Estimates, from a fitted model

For each compound: ML-estimated enthalpy of formation from the elements [eV/atom]; ML-estimated coefficient of thermal expansion [10⁻⁶ K⁻¹]; ML-estimated Debye temperature [kelvin]; ML-estimated volume per atom [Å³]; ML-estimated thermal conductivity k [W/(m K)]
LaSn4, -0.49 16.1 197 27.6 20.9
GePd2, -0.55 17.0 255 14.68 28.2
ZrSc2F10, -4.14 0.5 457 14.91 4.72
Sr3Ho2Si3O2F20, -3.94 14.9 364 12.94 1.39
nickel hexafluorosilicate, -2.97 19.5 493 11.08 4.68
CrNi8, -0.01 12.8 468 11.02 48.0
silver arsenide, 0.03 22.5 195 17.70 20.9
Ag2RuGeSe4, -0.26 7.4 184 23.4 0.52
Ge2I2O, -0.67 21.7 147 29.5 0.98
SbSH, -0.08 21.5 184 21.1 2.15
AgAsSe, -0.09 10.9 168 23.9 0.56
Lu5Gd2 (C2/c, No. 15), -0.12 10.0 177 30.3 8.8
PrZn5, -0.35 16.3 332 17.98 22.1
MgTa, 0.10 10.2 298 19.41 29.9
Co2Br6, -0.59 27.8 147 26.4 1.28
Yb2Sn2S7 (Fd-3m, No. 227), -1.26 11.0 272 22.4 1.13